Estimated by a model fitted to DFT

wurtzite BeO, pair made of Be-site Nb and a vanadium interstitial / ML-estimated HSE06 (remark: shallow levels aren't counted) / transition level above valence band (0/-1): 7.37 eV
alpha-Al2O3 (R-3c), Sn on Al's site next to Y on Al's site / ML-estimated HSE06 (remark: shallow levels aren't counted) / transition level above valence band (+1/-1): 5.73 eV
alpha-quartz GeO2 (P3121), C on O's site next to interstitial Cu / ML-HSE06 (remark: shallow levels aren't counted) / transition level above valence band (+2/+1): 1.54 eV
ZnO, pair made of Zn-site Na and O-site P / ML-predicted HSE06 (remark: shallow levels aren't counted) / transition level above valence band (+5/+4): 0.23 eV
β-Si3N4, pair made of Si-site B and Si-site C / ML-predicted HSE06 (remark: shallow levels aren't counted) / transition level above valence band (+1/0): 0.42 eV
ordered Hf0.5Zr0.5O2 (Pc), pair made of Hf-site La and an O-on-Hf antisite defect, ordered alloy structure / ML-HSE06 (remark: shallow levels aren't counted) / transition level above valence band (+1/0): 1.31 eV
tungstenite (WS2) (P63/mmc), pair made of W-site Ga and W-site Hf / estimated HSE06 (remark: shallow levels aren't counted) / transition level above valence band (-1/-2): 0.55 eV
Ge, pair made of a Bi substitutional and a Pd substitutional / ML-predicted HSE06 (remark: shallow levels aren't counted) / transition level above valence band (+1/0): 0.15 eV
beta-Ga2O3 (C2/m), Na on Ga's site next to interstitial K / ML-estimated HSE06 (remark: shallow levels aren't counted) / transition level above valence band (+1/0): 0.89 eV
InGaZnO4 (P2/m), pair made of Ga-site Re and Zn-site W, ordered alloy structure / ML-estimated HSE06 (remark: shallow levels aren't counted) / transition level above valence band (+3/+2): 2.09 eV
ferroelectric orthorhombic HfO2, pair made of a Cu interstitial and a K interstitial / ML-predicted HSE06 (remark: shallow levels aren't counted) / transition level above valence band (+2/0): 4.69 eV
C (Fd-3m), pair made of a Ge substitutional and a N interstitial / estimated HSE06 (remark: shallow levels aren't counted) / transition level above valence band (+1/0): 1.75 eV
zinc-blende InP (F-43m), Ga on In's site next to interstitial C / ML-HSE06 (remark: shallow levels aren't counted) / transition level above valence band (0/-1): 1.32 eV
CuAu-I ordered In0.5Ga0.5As (P-4m2), pair made of As-site Cl and Ga-site Mn, ordered alloy structure / ML-estimated HSE06 (remark: shallow levels aren't counted) / transition level above valence band (+1/0): 0.59 eV
zinc-blende Si0.5Ge0.5, pair made of Ge-site In and Si-site O, ordered alloy structure / surrogate HSE06 (remark: shallow levels aren't counted) / transition level above valence band (0/-1): 0.72 eV
alpha-quartz SiO2 (P3221), pair made of O-site Br and Si-site Sn / estimated HSE06 (remark: shallow levels aren't counted) / transition level above valence band (+2/+1): 0.16 eV